Estimated by a model fitted to DFT

CuAl2(101)/Ti(10-10) / estimated r2SCAN+rVV10 / work of separation 3.68 J/m²
P63/mcm Sc5Si3(10-10) on P-4m2 InGaAs2(100) [zincblende (110)] / estimated r2SCAN+rVV10 (remark: this method failed a lab check: work of separation) / work of separation 2.17 J/m²
SrMg2Sb2(0001)/Si2N2O(100) / estimated r2SCAN+rVV10 / work of separation 1.7 J/m²
Pnma HfSi(001) on F-43m YPtSb(110) / estimated r2SCAN+rVV10 (remark: this method failed a lab check: work of separation) / work of separation 2.48 J/m²
P4/mmm NbIr(100) on R-3 BiI3(0001) / estimated r2SCAN+rVV10 (remark: this method failed a lab check: work of separation) / work of separation 1.25 J/m²
Pm-3m LaPb3(110) on Ia-3 Sc2O3(110) / estimated r2SCAN+rVV10 (remark: this method failed a lab check: work of separation) / work of separation 1.35 J/m²
HfTe5(010)/Pr2O2Te(101) / estimated r2SCAN+rVV10 (remark: this method failed a lab check: work of separation) / work of separation 0.5 J/m²
KBr(100)/CdZnTe2(001) [zincblende (100)] / estimated r2SCAN+rVV10 / work of separation 0.32 J/m²
Y2BiO2(103)/PdHg(110) / estimated r2SCAN+rVV10 / work of separation 1.15 J/m²
WC(10-10)/VB(001) / estimated r2SCAN+rVV10 / work of separation 5.22 J/m²
WC(10-11)/Nb2AlC(0001) / estimated r2SCAN+rVV10 / work of separation 5.51 J/m²
Im-3m V(110) on P-3m1 BaMg2Bi2(10-11) / estimated r2SCAN+rVV10 (remark: this method failed a lab check: work of separation) / work of separation 1.61 J/m²
FeAl6(100)/bcc W(110) / estimated r2SCAN+rVV10 / work of separation 4.24 J/m²
Cd(10-10)/GaP(110) / estimated r2SCAN+rVV10 (remark: this method failed a lab check: work of separation) / work of separation 0.85 J/m²
AlB2-type YSi2(11-20)/VFeSb(100) / estimated r2SCAN+rVV10 (remark: this method failed a lab check: work of separation) / work of separation 1.98 J/m²
MnPt(001)/Cu3TaSe4(100) / estimated r2SCAN+rVV10 (remark: this method failed a lab check: work of separation) / work of separation 1.48 J/m²
ZrPtGe(100)/KMgH3(100) / estimated r2SCAN+rVV10 (remark: this method failed a lab check: work of separation) / work of separation 0.86 J/m²
TiW(100) [bcc (100)]/V3B4(001) / estimated r2SCAN+rVV10 / work of separation 4.61 J/m²
ScSe(100)/TmOI(001) / estimated r2SCAN+rVV10 (remark: this method failed a lab check: work of separation) / work of separation 0.78 J/m²
ZnTe(100)/BaSnO3(110) / estimated r2SCAN+rVV10 / work of separation 0.92 J/m²
PbTe(100)/Li2AgSb(110) / estimated r2SCAN+rVV10 / work of separation 0.69 J/m²
TmMg(110)/TiH2(112) / estimated r2SCAN+rVV10 / work of separation 2.21 J/m²
Pnma P2O5(100) on Fd-3m Lu2Ti2O7(110) / estimated r2SCAN+rVV10 / work of separation 0.38 J/m²
W2C(101)/1T'-MoTe2(001) / estimated r2SCAN+rVV10 / work of separation 2.02 J/m²
SnSe2(0001)/Ca2GeO4(100) / estimated r2SCAN+rVV10 / work of separation 0.39 J/m²
Ni2In3(01-11)/WN(0001) / estimated r2SCAN+rVV10 / work of separation 3.44 J/m²
Na3P(10-10)/SrCaSi(100) / estimated r2SCAN+rVV10 / work of separation 1.01 J/m²
V3S(110)/Au(100) / estimated r2SCAN+rVV10 / work of separation 2.61 J/m²
Dy(10-11)/Zr3Te(101) / estimated r2SCAN+rVV10 / work of separation 2.25 J/m²
Na(100)/Ir3Ge7(100) / estimated r2SCAN+rVV10 / work of separation 1.4 J/m²
fcc Co(100)/BaTe2(112) / estimated r2SCAN+rVV10 (remark: this method failed a lab check: work of separation) / work of separation 1.58 J/m²
Al(001) on Mo-ended Mo3Si(110) (A15 structure) / estimated r2SCAN+rVV10 (remark: this method has passed no lab check, and failed one on pairs that react) / work of separation 4.43 J/m²